{"compound": "ScLaTe3", "space_group": "P21/c", "method": "ML-r2SCAN+rVV10", "zero point energy [meV/atom]": 21.0}
{"compound": "Ag2 Bi1 O3", "space_group": "No. 164", "method": "ML-r2SCAN+rVV10", "interband ε2 (0.5 eV)": 11.0}
{"compound": "Ag1 Sc2 Sn3", "space_group": "No. 69", "method": "ML-r2SCAN", "rms Fermi velocity [×10⁵ m/s]": 4.76}
{"compound": "Ag1 La2 Pt4 Sc1 Sn4", "space_group": "No. 44", "method": "ML-r2SCAN", "lowest plasma frequency [eV]": 2.14}
{"compound": "Mg5 Sn1 Zn2", "space_group": "No. 140", "method": "ML-r2SCAN", "interband ε2 (1.5 eV)": 35.2}
{"compound": "Hf1 Mg4 Ni15", "space_group": "No. 83", "method": "ML-r2SCAN", "lead of parallel spins over the best other order [meV per magnetic atom]": 13}
{"compound": "Sc1 Sr4 Te16 Y7", "space_group": "No. 225", "system": "calculated at 300 K", "method": "ML-r2SCAN+rVV10", "heat capacity weighted anharmonic linewidth percent of frequency": 1.46}
{"compound": "As3 Ge1 Hg2 O13 Ru1", "space_group": "No. 2", "method": "ML-r2SCAN", "Curie Weiss temperature [K]": -27}
{"compound": "Ag2 Cs2 Te4 Zr1", "space_group": "No. 5", "method": "ML-r2SCAN+rVV10", "electron density of states mass [m_e]": 1.24}
{"compound": "C₂₂H₁₈O₆", "space_group": "No. 5", "method": "ML-r2SCAN", "highest longitudinal phonon frequency at gamma [cm-1]": 3377}
{"compound": "C14 Ca6", "space_group": "No. 14", "method": "ML-r2SCAN", "net magnetic moment [μB/atom]": 0.000}
{"compound": "In1 O6 Rh1 Sr3", "space_group": "No. 15", "method": "ML-r2SCAN+U", "hydrostatic bulk modulus [GPa]": 116}
{"compound": "La3 Sb5 Sc1", "space_group": "No. 148", "method": "ML-r2SCAN+rVV10", "reflectance (550 nm) [%]": 44.7}
{"compound": "In1 O3 Yb1", "space_group": "No. 62", "method": "ML-HSE06", "net magnetic moment [μB/atom]": 0.033}
{"compound": "Ca24 Cr8 In2 Ir1 Ni12", "space_group": "No. 157", "method": "ML-r2SCAN", "mean sound speed [km/s]": 2.63}
{"compound": "Zn2AsPCl2O8", "space_group": "Cm", "method": "ML-r2SCAN+U", "bulk over shear modulus": 2.15}
{"compound": "La1 S8 Sn3", "space_group": "No. 175", "method": "ML-r2SCAN", "Poisson ratio": 0.312}
{"compound": "Mn1 Pd1 Pt1 Se4", "space_group": "No. 8", "method": "ML-r2SCAN", "highest plasma frequency [eV]": 2.56}
{"compound": "Hg1 Na4 P2", "space_group": "No. 166", "method": "ML-r2SCAN+rVV10 and r2SCAN", "hole polaron binding [meV]": 60}
{"compound": "Ca3 O10 Sr3 Ti2", "space_group": "No. 2", "method": "ML-HSE06", "electronic polarisability [Å³ per formula unit]": 28.4}
{"compound": "In1 La2 Te9 Tm2 Y1", "space_group": "No. 14", "system": "calculated at 300 K", "method": "ML-r2SCAN+rVV10", "lattice thermal diffusivity [mm²/s]": 0.77}
{"compound": "magnesium selenate (MgSeO₄)", "space_group": "No. 13", "method": "ML-HSE06", "estimated least direct gap with spin-orbit coupling [eV]": 4.02}
{"compound": "MgHg2CdTe4", "space_group": "I-42m", "system": "Be on Cd's site, in the growth that favours it most", "method": "ML-r2SCAN+rVV10 with HSE06 band edges", "remark": "further charges may be stable", "formation energy with Fermi level at valence band top (charge -1) [eV]": 2.22}
{"compound": "Be3 Ni1 Pt2", "space_group": "No. 164", "method": "ML-r2SCAN", "elastic constant (C12) [GPa]": 173}